Zr5SbP2 (space group I4/mcm) was studied in ML-r2SCAN meta-GGA, where its predicted bandgap energy equals 0.00 eV.

Within ML-r2SCAN meta-GGA, Ca23InO48PaW7 (space group P-1) is found to have a predicted bandgap energy of 3.24 eV.

Tl2Sb2Mo3S10 (space group P21/c) was studied in ML-r2SCAN+D4, where its predicted bandgap energy equals 1.45 eV.

Within ML-r2SCAN meta-GGA, CuPt2Zn (space group I-4) is found to have a predicted bandgap energy of 0.00 eV.

Within ML-r2SCAN meta-GGA, CoIr2Pa (space group P4/mmm) is found to have a predicted bandgap energy of 0.00 eV.

Within ML-r2SCAN+rVV10, AcCsGeS4 (space group P21/m) is found to have a predicted bandgap energy of 2.90 eV.

Within ML-r2SCAN+U, Ba2GaHgO6 (space group I4/mmm) is found to have a predicted bandgap energy of 0.00 eV.

ordered Zn2Cr2SnTe0.5Se6.5 (space group P-1) was studied in ML-r2SCAN+rVV10, where its predicted bandgap energy equals 0.24 eV.

Co3CrO16V4 (space group Pm) was studied in ML-r2SCAN+U, where its predicted bandgap energy equals 1.53 eV.

Within ML-r2SCAN meta-GGA, As8CdGa6Ge (space group Imm2) is found to have a predicted bandgap energy of 0.27 eV.

Within ML-r2SCAN meta-GGA, Cu3Cd2Si (space group P4132) is found to have a predicted bandgap energy of 0.00 eV.

Ba2NiNpO8 (space group Cmmm) was studied in ML-r2SCAN+U, where its predicted bandgap energy equals 0.82 eV.

Within ML-r2SCAN meta-GGA, BaWY2Zn6 (space group Cm) is found to have a predicted bandgap energy of 0.00 eV.

Within ML-r2SCAN meta-GGA, NbMn2Ni4Zn (space group I-42m) is found to have a predicted bandgap energy of 0.00 eV.

Within ML-r2SCAN meta-GGA, HfNbTiV (space group P4mm) is found to have a predicted bandgap energy of 0.00 eV.

Within ML-r2SCAN+rVV10, ThHfO4 (space group P21/c) is found to have a predicted bandgap energy of 4.79 eV.

Within ML-r2SCAN+rVV10, BiGa2Hf2O11Po (space group Cc) is found to have a predicted bandgap energy of 0.46 eV.

MoNbPd6 (space group Pmm2) was studied in ML-r2SCAN meta-GGA, where its predicted bandgap energy equals 0.00 eV.

Mg3Sn6Fe (space group P21/m) was studied in ML-r2SCAN meta-GGA, where its predicted bandgap energy equals 0.00 eV.

Within ML-r2SCAN meta-GGA, CaCuGdS3 (space group Cmcm) is found to have a predicted bandgap energy of 1.53 eV.

Within ML-r2SCAN+D4, Cu2Nb5S6Te (space group Cmcm) is found to have a predicted bandgap energy of 0.00 eV.

B1 erbium monoarsenide was studied in ML-r2SCAN meta-GGA (remark: 4f levels left out), where its predicted bandgap energy equals 0.00 eV.

Within ML-r2SCAN meta-GGA, CoOGe (space group P-62m) is found to have a predicted bandgap energy of 0.00 eV.

Mg5Sc7 (space group Immm) was studied in ML-r2SCAN meta-GGA, where its predicted bandgap energy equals 0.00 eV.